Estimated by a model fitted to DFT

## NaCl-type InTe(111)/hexagonal Ti2AlC(0001)
surrogate r2SCAN+rVV10 results
ideal work of separation: 2.74 J/m2

## hexagonal YB2(10-11)/cubic PdCu3(100)
surrogate r2SCAN+rVV10 results
ideal work of separation: 3.06 J/m2

## Cmc21 HfGeTe4(010) on Pm-3m TlBr(110)
surrogate r2SCAN+rVV10 results
ideal work of separation: 0.25 J/m2

## rhombohedral LiCoO2(0001)/orthorhombic RuGa2(001)
surrogate r2SCAN+rVV10 results
ideal work of separation: 1.15 J/m2

## antifluorite-structured Li2O(111) with a Bi(0001) overlayer
surrogate r2SCAN+rVV10 results
remark: this method failed a lab check: a work of adhesion's change between two substrates
ideal work of separation: 0.27 J/m2

## C2/c Cu6Sn5(001) on Pnnm CuSe2(010)
surrogate r2SCAN+rVV10 results
ideal work of separation: 1.17 J/m2

## Pnna BiNbO4(010) on R-3m RbNdS2(10-14)
surrogate r2SCAN+rVV10 results
ideal work of separation: 0.51 J/m2

## cubic V3Si(111)/hexagonal TaS2(0001)
surrogate r2SCAN+rVV10 results
ideal work of separation: 2.92 J/m2

## H-phase Ti2AlN(0001)/cubic ScPdSb(100)
surrogate r2SCAN+rVV10 results
remark: this method failed a lab check: work of separation
ideal work of separation: 2.84 J/m2

## ilmenite-type CaSnO3(01-12)/orthorhombic Sr2Nb2O7(010)
surrogate r2SCAN+rVV10 results
ideal work of separation: 0.98 J/m2

## cubic YNiBi(100)/trirutile ZnSb2O6(100)
surrogate r2SCAN+rVV10 results
ideal work of separation: 2.46 J/m2

## orthorhombic SrSn(111)/tetragonal BaAu2O4(112)
surrogate r2SCAN+rVV10 results
remark: this method failed a lab check: work of separation
ideal work of separation: 3.37 J/m2

## Pm-3m Sr3SnO(100) on I41md TaAs(001)
surrogate r2SCAN+rVV10 results
ideal work of separation: 2.04 J/m2

## scheelite-structured PbWO4(101) with a La(111) overlayer
surrogate r2SCAN+rVV10 results
remark: this method failed a lab check: a work of adhesion's change between two substrates
ideal work of separation: 1.64 J/m2

## hexagonal Ti(10-11)/antifluorite Na2O(110)
surrogate r2SCAN+rVV10 results
remark: this method failed a lab check: work of separation
ideal work of separation: 2.13 J/m2

## D0a Cu3Al(001)/bct In(101)
surrogate r2SCAN+rVV10 results
ideal work of separation: 1.83 J/m2

## cubic ZrN(100)/orthorhombic SnS(100)
surrogate r2SCAN+rVV10 results
remark: this method failed a lab check: work of separation
ideal work of separation: 0.93 J/m2

## tetragonal TiAlN2(001) [rock salt (100)]/hexagonal BN(0001)
surrogate r2SCAN+rVV10 results
remark: this method failed a lab check: work of separation
ideal work of separation: 0.48 J/m2

## I4/mmm NbPd3(112) on Pna21 BeSiN2(100)
surrogate r2SCAN+rVV10 results
remark: this method failed a lab check: work of separation
ideal work of separation: 3.33 J/m2

## hexagonal CaAgP(10-10)/cubic CuBr(111)A
surrogate r2SCAN+rVV10 results
ideal work of separation: 1.81 J/m2

## P-6m2 TaN(10-10) on R-3m Cs2O(10-14)
surrogate r2SCAN+rVV10 results
remark: this method failed a lab check: work of separation
ideal work of separation: 0.75 J/m2

## tetragonal NbRu(101)/trigonal Ag2BaS2(0001)
surrogate r2SCAN+rVV10 results
remark: this method failed a lab check: work of separation
ideal work of separation: 1.76 J/m2

## orthorhombic perovskite-structured YAlO3(001) with a Cd(0001) overlayer
surrogate r2SCAN+rVV10 results
remark: this method failed a lab check: a work of adhesion's change between two substrates
ideal work of separation: 0.63 J/m2

## hexagonal Nb3Se4(10-10)/tetragonal MnAl(001)
surrogate r2SCAN+rVV10 results
ideal work of separation: 1.79 J/m2